Machine-learning estimates, not calculations

ML-predicted r²SCAN+rVV10 predicts that CuCl(110) [F-43m] grown on Sr₂SnS₄(100) [Ama2] has a work of separation of 0.6 J/m².
ML-predicted r²SCAN+rVV10 predicts that Im-3m V(110) on P3221 SiO2(10-11) (remark: this method failed a lab check: work of separation) has a work of separation of 3.23 J/m².
ML-predicted r²SCAN+rVV10 predicts that ThRh₃(100) [Pm-3m] grown on SrBi₂O₄(100) [C2/m] (remark: this method failed a lab check: work of separation) has a work of separation of 1.2 J/m².
ML-predicted r²SCAN+rVV10 predicts that RuAl(110) [Pm-3m] grown on TiGe₂(010) [Fddd] has a work of separation of 3.42 J/m².
ML-predicted r²SCAN+rVV10 predicts that Pm-3n Nb3Te(100) on Fm-3m LiBr(110) (remark: this method failed a lab check: work of separation) has a work of separation of 0.67 J/m².
ML-predicted r²SCAN+rVV10 predicts that TbZn(111) [Pm-3m] grown on TiTc(110) [Pm-3m] has a work of separation of 3.3 J/m².
ML-predicted r²SCAN+rVV10 predicts that Pd(100) [Fm-3m] grown on Si₂CN₄(100) [Aea2] (remark: this method failed a lab check: work of separation) has a work of separation of 1.65 J/m².
ML-predicted r²SCAN+rVV10 gives the X2 oxyorthosilicate-type Y₂SiO₅(001)–La(111) interface (remark: this method failed a lab check: a work of adhesion's change between two substrates) a work of separation of 1.39 J/m².
ML-predicted r²SCAN+rVV10 predicts that I4/mcm Fe2B(001) on Fm-3m VH2(111) has a work of separation of 4.02 J/m².
ML-predicted r²SCAN+rVV10 gives LuRh₂(110) [Fd-3m] grown on HfW₂(110) [Fd-3m] a work of separation of 5.8 J/m².
ML-predicted r²SCAN+rVV10 predicts that Ni₃C(11-23) [R-3c] grown on Mg₂Sn(111) [Fm-3m] (remark: this method failed a lab check: work of separation) has a work of separation of 1.98 J/m².
ML-predicted r²SCAN+rVV10 gives Zn₂SnO₄(010) [Imma] [spinel (110)] grown on NbRuSb(110) [F-43m] a work of separation of 2.93 J/m².
ML-predicted r²SCAN+rVV10 predicts that Mn₅Ge₃(10-10) [P6₃/mcm] grown on Sr₃SiO(100) [Pnma] (remark: this method failed a lab check: work of separation) has a work of separation of 1.31 J/m².
ML-predicted r²SCAN+rVV10 gives HfRu(100) [Pm-3m] grown on K₃Bi(0001) [P6₃/mmc] (remark: this method failed a lab check: work of separation) a work of separation of 1.31 J/m².
ML-predicted r²SCAN+rVV10 predicts that PtGe₂(110) [Pnnm] grown on Bi₂O₂Se(101) [I4/mmm] (remark: this method failed a lab check: work of separation) has a work of separation of 0.53 J/m².
ML-predicted r²SCAN+rVV10 gives PtCoO₂(01-12) [R-3m] grown on SrZrN₂(10-14) [R-3m] (remark: this method failed a lab check: work of separation) a work of separation of 1.39 J/m².
ML-predicted r²SCAN+rVV10 predicts that Fddd Sc2Se3(001) on Pbam Bi2Al4O9(010) has a work of separation of 0.43 J/m².
ML-predicted r²SCAN+rVV10 predicts that P-3m1 HfTe2(0001) on C2/m Gd3BiO3(20-1) (remark: this method failed a lab check: work of separation) has a work of separation of 0.8 J/m².
ML-predicted r²SCAN+rVV10 gives IrGe(001) [Pnma] grown on Ag(111) [Fm-3m] a work of separation of 2.06 J/m².
ML-predicted r²SCAN+rVV10 gives Pd₃S(110) [Cmcm] grown on TiPtSn(110) [F-43m] (remark: this method failed a lab check: work of separation) a work of separation of 3.07 J/m².
ML-predicted r²SCAN+rVV10 gives Cmcm Nb2B3(010) on Fm-3m Cu(110) a work of separation of 3.57 J/m².
ML-predicted r²SCAN+rVV10 predicts that the Si-terminated W5Si3-type Mo₅Si₃(110)–Pt(001) interface (remark: this method has passed no lab check, and failed one on pairs that react) has a work of separation of 4.42 J/m².
ML-predicted r²SCAN+rVV10 gives Fm-3m Rh(110) on I-42d CdSnP2(110) (remark: this method failed a lab check: work of separation) a work of separation of 3.58 J/m².
ML-predicted r²SCAN+rVV10 predicts that Sm(0001) [P6₃/mmc] grown on LaRh₂(111) [Fd-3m] has a work of separation of 2.55 J/m².
ML-predicted r²SCAN+rVV10 predicts that C(0001) [P6₃/mmc] grown on Ag(100) [Fm-3m] has a work of separation of 0.45 J/m².
ML-predicted r²SCAN+rVV10 gives Hf₂Si(001) [I4/mcm] grown on Ta₂Se(001) [P4/nmm] a work of separation of 2.05 J/m².
ML-predicted r²SCAN+rVV10 predicts that Ta₂GaC(0001) [P6₃/mmc] grown on SrTiO₃(100) [Pm-3m] (remark: this method failed a lab check: work of separation) has a work of separation of 3.03 J/m².
ML-predicted r²SCAN+rVV10 gives Au(100) [Fm-3m] grown on Ti(10-10) [P6₃/mmc] a work of separation of 4.14 J/m².
ML-predicted r²SCAN+rVV10 predicts that MoN(10-10) [P6₃mc] grown on MnAs(10-10) [P6₃/mmc] has a work of separation of 1.84 J/m².
ML-predicted r²SCAN+rVV10 gives Pm-3m TiRu(100) on F-43m HfPdSn(100) (remark: this method failed a lab check: work of separation) a work of separation of 4.84 J/m².
ML-predicted r²SCAN+rVV10 predicts that the Nb-terminated 211 MAX-type Nb₂AlC(0001)–CuAu(101) interface (remark: this method has passed no lab check, and failed one on pairs that react) has a work of separation of 4.01 J/m².
ML-predicted r²SCAN+rVV10 predicts that Nb₂₁S₈(110) [I4/m] grown on AlN(10-10) [P6₃mc] (remark: this method failed a lab check: work of separation) has a work of separation of 2.28 J/m².